Neural-network predictions for materials that may not exist (not calculations).

[ML-r2SCAN with HSE06 band edges] Nb4N5/Cd2SeTe(001) (remark: this method failed a lab check): electron injection barrier = 0.09 eV
[ML-HSE06 + SOC] Al0.5Ga0.5As/In0.4375Ga0.5625P on GaAs(110) (remark: this method failed a lab check): valence-band offset (Al0.5Ga0.5As minus In0.4375Ga0.5625P) = 0.19 eV
[ML-r2SCAN+rVV10] amorphous As84Zr16 oxide (remark: a learned potential made the glass): mass per unit volume = 4.19 g/cm³
[ML-DFT (r2SCAN)] Cs2PSe5 (space group P21/m): enthalpy of formation = -0.80 eV/atom
[ML-DFT (r2SCAN)] hexagonal Co3Ga2Ge (space group P6_3/mmc), neutral Co monovacancy, Co-rich: formation enthalpy = 0.47 eV
[ML-DFT (r2SCAN)] (100) orthorhombic TlAuS surface (space group Ccc2): surface formation energy = 0.15 J/m^2
[ML-DFT (r2SCAN)] (10-10) hexagonal Ta2BC surface (space group P6_3/mmc): vacuum work function = 4.23 eV
[ML-HSE06 + SOC] Si0.5Ge0.5/Si0.34375Ge0.625Sn0.03125 on Si0.09375Ge0.90625(001) (remark: this method failed a lab check): conduction-band offset (Si0.34375Ge0.625Sn0.03125 minus Si0.5Ge0.5) = 0.21 eV
[ML-DFT (r2SCAN)] tetragonal K3RbIn15Ga5Se32 (space group P4_32_12): total (electronic + ionic) dielectric constant = 12.6
[ML-DD-r2SCANH with spin-orbit coupling] monoclinic PbHg3CdZn4Sn3O16 (space group P2): predicted VBM–CBM gap = 1.97 eV
[ML-r2SCAN+rVV10] C16H24CoNaO10 (space group R3): shear modulus G = 6.2 GPa
[ML-DFT (r2SCAN)] triclinic AgAlSi3S8 (space group P-1): total (electronic + ionic) dielectric constant = 6.8
[ML-DFT (r2SCAN)] ZnTeS3 (space group P21/c): enthalpy of formation = -0.29 eV/atom
[ML-DFT (r2SCAN)] a-HfO2 with an Os3Cr metal gate (remark: a learned potential made the glass; this method failed a lab check): effective work function (EWF) = 4.29 eV
[ML-hybrid DFT (HSE06)] monoclinic YAlGeO5 (space group C2/c): high-frequency relative permittivity = 3.36
[ML-r2SCAN+rVV10] amorphous Ge50Sb6Te22Se22 (remark: a learned potential made the glass): elastic modulus = 33.2 GPa